amorphous Ti81Te19 oxide by ML-r2SCAN with HSE06's shift (remark: a learned potential made the glass; this method failed a lab check) => predicted Tauc gap 3.75 eV
amorphous Al27Mg26Ca24Hf23 oxide by ML-r2SCAN with HSE06's shift (remark: a learned potential made the glass; this method failed a lab check) => predicted Tauc gap 5.52 eV